Surrogate-model predictions

With ML-estimated r2SCAN+rVV10, we obtain for tetragonal La2O2Te(102) with a tetragonal TiAl(110) overlayer (remark: this method failed a lab check: work of separation) a work of separation W_sep of 1.17 J/m2. With ML-estimated r2SCAN+rVV10, we obtain for chalcopyrite-type CuPN2(110) with a tetragonal RbN3(100) overlayer a work of separation W_sep of 0.62 J/m2. With ML-estimated r2SCAN+rVV10, we obtain for rhombohedral NiCl2(0001) with a rhombohedral NaRhO2(0001) overlayer a work of separation W_sep of 0.57 J/m2. Calculations on Fm-3m Cu(110) on I4/mmm Ba2ZrS4(001) with ML-estimated r2SCAN+rVV10 (remark: this method failed a lab check: work of separation) yield a work of separation W_sep of 1.21 J/m2. Calculations on orthorhombic CaBr2(100) with an orthorhombic SrCaGe(001) overlayer with ML-estimated r2SCAN+rVV10 yield a work of separation W_sep of 0.55 J/m2. With ML-estimated r2SCAN+rVV10, we obtain for hexagonal Ti2InN(10-10) with a hexagonal Tm(0001) overlayer a work of separation W_sep of 2.38 J/m2. With ML-estimated r2SCAN+rVV10, we obtain for cubic CdSe(110) with an orthorhombic Rh2O3(001) overlayer a work of separation W_sep of 1.07 J/m2. With ML-estimated r2SCAN+rVV10, we obtain for cubic BAs(110) with a tetragonal BaTiO3(110) overlayer a work of separation W_sep of 1.52 J/m2. Calculations on I4/mcm V5Si3(101) on P-31m SrSb2O6(11-20) with ML-estimated r2SCAN+rVV10 (remark: this method failed a lab check: work of separation) yield a work of separation W_sep of 3.39 J/m2. Calculations on monoclinic Ga2Se3(010) with a monoclinic ZrTe3(10-1) overlayer with ML-estimated r2SCAN+rVV10 (remark: this method failed a lab check: work of separation) yield a work of separation W_sep of 0.55 J/m2. Calculations on the CaWO4(112)/Sb(0001) interface with ML-estimated r2SCAN+rVV10 (remark: this method failed a lab check: a work of adhesion's change between two substrates) yield a work of separation W_sep of 0.33 J/m2. With ML-estimated r2SCAN+rVV10, we obtain for tetragonal WSi2(110) with a CsCl-type HoHg(111) overlayer a work of separation W_sep of 2.86 J/m2. With ML-estimated r2SCAN+rVV10, we obtain for rhombohedral MoB2(10-14) with a FeB-type ZrGe(110) overlayer a work of separation W_sep of 2.7 J/m2. Calculations on rhombohedral Ge4As2Te7(0001) with a cubic ScS(100) overlayer with ML-estimated r2SCAN+rVV10 (remark: this method failed a lab check: work of separation) yield a work of separation W_sep of 0.77 J/m2. Calculations on orthorhombic CuTe(001) with a rhombohedral Ni3Se2(01-12) overlayer with ML-estimated r2SCAN+rVV10 yield a work of separation W_sep of 0.27 J/m2. Calculations on cubic NaBr(100) with a trigonal Li2CeP2(0001) overlayer with ML-estimated r2SCAN+rVV10 yield a work of separation W_sep of 0.28 J/m2. With ML-estimated r2SCAN+rVV10, we obtain for orthorhombic CaZrO3(010) with an orthorhombic Sr2Sn(001) overlayer a work of separation W_sep of 1.13 J/m2. With ML-estimated r2SCAN+rVV10, we obtain for orthorhombic LaFeO3(100) with a trigonal Sb2Te(0001) overlayer (remark: this method failed a lab check: work of separation) a work of separation W_sep of 0.44 J/m2. Calculations on hexagonal K3Sb(0001) with a palmierite-type Ba3V2O8(0001) overlayer with ML-estimated r2SCAN+rVV10 yield a work of separation W_sep of 0.93 J/m2. With ML-estimated r2SCAN+rVV10, we obtain for L12 ThRh3(100) with a hexagonal VB2(10-12) overlayer a work of separation W_sep of 5.8 J/m2. Calculations on monoclinic TaS3(10-2) with a tetragonal TaP(001) overlayer with ML-estimated r2SCAN+rVV10 yield a work of separation W_sep of 3.01 J/m2. Calculations on orthorhombic SrBi2Ta2O9(100) with an orthorhombic Ru5Si3(100) overlayer with ML-estimated r2SCAN+rVV10 (remark: this method failed a lab check: work of separation) yield a work of separation W_sep of 2.11 J/m2. Calculations on tetragonal AgInS2(101) with a hexagonal TaB2(10-11) overlayer with ML-estimated r2SCAN+rVV10 (remark: this method failed a lab check: work of separation) yield a work of separation W_sep of 1.13 J/m2. With ML-estimated r2SCAN+rVV10, we obtain for P63/mcm Zr5Al3C(10-11) on Cmcm FeAl6(001) a work of separation W_sep of 3.37 J/m2. With ML-estimated r2SCAN+rVV10, we obtain for Pnma Cr3C2(001) on R-3m LiPb(11-20) a work of separation W_sep of 2.15 J/m2. Calculations on cubic CdSe(110) with a tetragonal CuGaS2(110) overlayer with ML-estimated r2SCAN+rVV10 yield a work of separation W_sep of 0.35 J/m2. Calculations on hexagonal SrCuAs(11-20) with a fcc Au(100) overlayer with ML-estimated r2SCAN+rVV10 (remark: this method failed a lab check: work of separation) yield a work of separation W_sep of 1.8 J/m2. With ML-estimated r2SCAN+rVV10, we obtain for the Ta-terminated Ta2AlC(0001)/Cu3Au(111) interface (remark: this method has passed no lab check, and failed one on pairs that react) a work of separation W_sep of 4.14 J/m2. With ML-estimated r2SCAN+rVV10, we obtain for Fm-3m TbAs(100) on P4/mbm Mo3B2(201) a work of separation W_sep of 2.29 J/m2. Calculations on tetragonal Hf2Si(211) with a rhombohedral Ni3C(01-12) overlayer with ML-estimated r2SCAN+rVV10 yield a work of separation W_sep of 4.39 J/m2. With ML-estimated r2SCAN+rVV10, we obtain for Pm-3m CsPbBr3(100) on C2/c Ba2ZnO3(001) a work of separation W_sep of 1.12 J/m2. With ML-estimated r2SCAN+rVV10, we obtain for tetragonal Cu2ZnGeSe4(101) with a cubic CsBr(110) overlayer a work of separation W_sep of 0.34 J/m2.